* cubic Cs2NiFeC6N6 (No. 225): ML-r²SCAN and HSE06 low-frequency dielectric constant 6.7
* tetragonal SnBeAs2 (No. 122): ML-DD-RSH-CAM with spin-orbit coupling estimated electronic band gap 1.19 eV
* β-Al0.75In0.25GaO3/β-(Al0.375Lu0.625)2O3 heterojunction, strained to β-Ga2O3 (001): an ML model of a dielectric-dependent hybrid + SOC (remark: this method failed a lab check) valence band offset ΔE_v (positive if lower in β-Al0.75Lu1.25O3) -0.43 eV
* orthorhombic MnSr5O4 (No. 31), (1 1 0) slab, from the bulk band edges: ML-r²SCAN+U valence band maximum below the vacuum level 2.63 eV
* AlAsSb (Sb fraction 0.375)/MgSe heterojunction, strained to InP (110): ML-HSE06 + SOC (remark: this method failed a lab check) valence band offset ΔE_v (positive if lower in MgSe) 2.10 eV
* SrHfO3/Ca0.5Pb0.5Sn0.5Ti0.5O3 heterojunction, strained to PbZr0.5Ti0.5O3 (001): an ML model of a dielectric-dependent hybrid + SOC (remark: this method failed a lab check) valence band offset ΔE_v (positive if lower in Ca0.5Pb0.5Sn0.5Ti0.5O3) -1.44 eV
* Al0.4Hf0.26La0.24Zr0.1O1.68 glass: ML-r²SCAN+rVV10 (remark: a learned potential made the glass) mass per unit volume 6.05 g/cm³
* orthorhombic CuHf4Sr3O12 (No. 62): ML-DFT-r2SCAN effective mass of a hole (m*_h) 9.8 m0